Machine-learning estimates, not calculations

formula & theory & remark & work of separation [J/m²] \\
\hline
film of cubic LaSn$_{3}$ (110) on SnSe (100) [Pnma] & estimated r2SCAN+rVV10 & this method failed a lab check: work of separation & 0.78 \\
P63/mmc AuSn(0001) on I4/mmm TaNi2(110) & estimated r2SCAN+rVV10 & - & 2.55 \\
Pm-3m TmMg(100) on Pmmn Cu3Al(001) & estimated r2SCAN+rVV10 & - & 2.94 \\
film of tetragonal MnGa (001) on orthorhombic perovskite SrRuO$_{3}$ (010) & estimated r2SCAN+rVV10 & - & 4.99 \\